Surrogate-model predictions

Crystal  Method  Remark  Work of separation [J m-2]
Pnnm PtO2(110) on F-43m GaP(110)  surrogate r²SCAN+rVV10  -  2.3
β-W(111) on an orthorhombic Sr₂PdO₃(001) substrate  surrogate r²SCAN+rVV10  this method failed a lab check: work of separation  2.3
tetragonal TiAl₃(001) on a B₂₇-TiB(001) substrate  surrogate r²SCAN+rVV10  -  3.9
Cmcm HfGe2(021) on Cmcm Pd3S(001)  surrogate r²SCAN+rVV10  -  2.7
Fm-3m Li2Se(111) on R-3 ZnGeO3(0001)  surrogate r²SCAN+rVV10  -  1.1
cubic SrO(100) on a SiC(110) [F4̄3m] substrate  surrogate r²SCAN+rVV10  -  1.2
Fm-3m Na2S(111) on R-3m RbSmO2(10-14)  surrogate r²SCAN+rVV10  -  0.5
hexagonal Mg(0001) on a cubic YP(100) substrate  surrogate r²SCAN+rVV10  -  0.9
orthorhombic W₂C(101) on a tetragonal FePt(101) substrate  surrogate r²SCAN+rVV10  -  3.8
P4/mbm Mo3B2(100) on I41md NbP(001)  surrogate r²SCAN+rVV10  -  4.4
I41/a SrMoO4(001) on I-4 ZnGa2S4(100)  surrogate r²SCAN+rVV10  -  0.3
perovskite Ti₃AlN(100) on a bcc V(110) substrate  surrogate r²SCAN+rVV10  -  4
cubic Fe₄N(100) on a PbFCl-type CaHBr(001) substrate  surrogate r²SCAN+rVV10  this method failed a lab check: work of separation  0.4
cubic KCl(110) on a monoclinic InTaO₄(110) substrate  surrogate r²SCAN+rVV10  -  0.5
hexagonal NbSi₂(101̄0) on a CsCl-type NdCd(110) substrate  surrogate r²SCAN+rVV10  -  2.7
Pnma IrGe(101) on I4/mmm ZrH2(101)  surrogate r²SCAN+rVV10  -  2.6